A fitted model's guesses

At the ML-r²SCAN level, Pt5Sb (Cmmm) shows an elastic constant C13 of 192 GPa.